Machine-learning estimates, not calculations

HfO2 (hafnium dioxide) [Pca2_1, #29], Cu-La pair (Cu_i–La_Hf) by ML-predicted hybrid DFT (HSE06) => binding energy of the complex (positive = bound) for La_Hf^{-1} + Cu_i^{-3} ⇌ (La_Hf-Cu_i)^{-4} 0.23 eV